Approximate values: calculated results with some random noise added.

[approximate r2SCAN] The lowest obtained energy ΔE$_{min}$ at 4.04 Å defect spacing and charge -1, measured from the closest-pair configuration for a complex of a substitutional N impurity at the O site and a substitutional Ti impurity at the Hf site in hafnon (hafnium silicate) is about 0.57 eV.
At the approximate r2SCAN level, the lowest obtained energy ΔE$_{min}$ at 4.79 Å defect spacing and charge -1, measured from the closest-pair configuration for a complex of a substitutional N impurity at the O site and a substitutional Y impurity at the La site in A-lanthanum oxide is -0.3 eV.
The approximate r2SCAN functional places the lowest obtained energy ΔE$_{min}$ at 5.08 Å defect spacing and charge +4, measured from the closest-pair configuration for a complex of a substitutional W impurity at the In site and a substitutional Zr impurity at the In site in cubic indium oxide at about 0.0 eV.
Turning to C on O's site next to Mg on Hf's site in HfO2 (Pca21), the approximate r2SCAN lowest obtained energy ΔE$_{min}$ at 4.34 Å defect spacing and charge -4, measured from the closest-pair configuration amounts to about -0.4 eV.
In the case of Al on Si's site next to Ga on Si's site in diamond cubic Si (Fd-3m), the lowest obtained energy ΔE$_{min}$ at 5.45 Å defect spacing and charge -2, measured from the closest-pair configuration from approximate r2SCAN is about -0.46 eV.
Density functional theory with approximate r2SCAN puts the lowest obtained energy ΔE$_{min}$ at 4.05 Å defect spacing and charge -1, measured from the closest-pair configuration for a complex of a substitutional C impurity at the O site and a substitutional Nb impurity at the Zr site in monoclinic zirconia at 1.21 eV.
For a system consisting of a complex of a substitutional F impurity at the O site and a substitutional Zr impurity at the In site in bixbyite indium oxide, the approximate r2SCAN lowest obtained energy ΔE$_{min}$ at 4.28 Å defect spacing and charge +2, measured from the closest-pair configuration is about -0.01 eV.
For the lowest obtained energy ΔE$_{min}$ at 4.57 Å defect spacing and charge -2, measured from the closest-pair configuration for a vacancy of O next to a vacancy of Zr in monoclinic ZrO2 (P21/c), the approximate r2SCAN value is 1.71 eV.
Here the lowest obtained energy ΔE$_{min}$ at 5.68 Å defect spacing and charge +1, measured from the closest-pair configuration for a complex of In on a lattice site and S on a lattice site in diamond-cubic germanium (Fd$\bar{3}$m) is given by approximate r2SCAN as 1.08 eV.
With exchange and correlation described by approximate r2SCAN, the lowest obtained energy ΔE$_{min}$ at 4.48 Å defect spacing and charge -2, measured from the closest-pair configuration for Al on Hf's site next to N on O's site in HfZrO4 (Pc, an ordered alloy) is 0.1 eV.
